Predictions of a model fitted to DFT:

With ML-r2SCAN with hybrid band edges, we obtain for an amorphous Y₀.₆Ca₀.₄O₁.₃/4H-SiC stack (remark: a learned potential made the glass; this method failed a lab check) a conduction band discontinuity ΔEc (positive if higher in Y₀.₆Ca₀.₄O₁.₃) of -0.31 eV.
With ML-r2SCAN with hybrid band edges, we obtain for amorphous La0.5Si0.5Te1.5N0.17 on Si (remark: a learned potential made the glass; this method failed a lab check) a conduction band discontinuity ΔEc (positive if higher in La₀.₅Si₀.₅Te₁.₅N₀.₁₇) of 1.16 eV.
Calculations on amorphous ZrZnO3 on monolayer MoS2 with ML-r2SCAN with hybrid band edges (remark: a learned potential made the glass; this method failed a lab check) yield a conduction band discontinuity ΔEc (positive if higher in ZrZnO₃) of 1.93 eV.
With ML-r2SCAN with hybrid band edges, we obtain for an amorphous BO₁.₀₉N₀.₂₇/InAs stack (remark: a learned potential made the glass; this method failed a lab check) a conduction band discontinuity ΔEc (positive if higher in B₁O₁.₀₉N₀.₂₇) of 5.11 eV.
Calculations on an amorphous Zr₀.₉Si₀.₁O₁.₂₂N₀.₅₂/GaN stack with ML-r2SCAN with hybrid band edges (remark: a learned potential made the glass; this method failed a lab check) yield a conduction band discontinuity ΔEc (positive if higher in Zr₀.₉Si₀.₁O₁.₂₂N₀.₅₂) of 0.82 eV.
With ML-r2SCAN with hybrid band edges, we obtain for amorphous Ba0.7B0.3O1.15 on 4H-SiC (remark: a learned potential made the glass; this method failed a lab check) a conduction band discontinuity ΔEc (positive if higher in Ba₀.₇B₀.₃O₁.₁₅) of 0.02 eV.
Calculations on an amorphous Zr₀.₉La₀.₁O₁.₉₅/Ga₂AsSb stack with ML-r2SCAN with hybrid band edges (remark: a learned potential made the glass; this method failed a lab check) yield a conduction band discontinuity ΔEc (positive if higher in Zr₀.₉La₀.₁O₁.₉₅) of 2.04 eV.
With ML-r2SCAN with hybrid band edges, we obtain for an amorphous SiₓHf₁₋ₓO₂ (x = 0.9)/InAs stack (remark: a learned potential made the glass; this method failed a lab check) a conduction band discontinuity ΔEc (positive if higher in Si₀.₉Hf₀.₁O₂) of 5.11 eV.
With ML-r2SCAN with hybrid band edges, we obtain for an amorphous Si₀.₆Al₀.₄O₁.₁N₀.₄₇/GaN stack (remark: a learned potential made the glass; this method failed a lab check) a conduction band discontinuity ΔEc (positive if higher in Si₀.₆Al₀.₄O₁.₁N₀.₄₇) of 3.10 eV.
Calculations on an amorphous B₀.₅La₀.₅O₀.₉₁N₀.₃₉/4H-SiC stack with ML-r2SCAN with hybrid band edges (remark: a learned potential made the glass; this method failed a lab check) yield a conduction band discontinuity ΔEc (positive if higher in B₀.₅La₀.₅O₀.₉₁N₀.₃₉) of 0.80 eV.
Calculations on an amorphous Ho₀.₆Al₀.₄O₁.₅/1L-WS₂ stack with ML-r2SCAN with hybrid band edges (remark: a learned potential made the glass; this method failed a lab check; 4f levels left out) yield a conduction band discontinuity ΔEc (positive if higher in Ho₀.₆Al₀.₄O₁.₅) of 2.84 eV.
Calculations on an amorphous Sm₂O₃/1L-MoS₂ stack with ML-r2SCAN with hybrid band edges (remark: a learned potential made the glass; this method failed a lab check; 4f levels left out) yield a conduction band discontinuity ΔEc (positive if higher in Sm₂O₃) of 3.20 eV.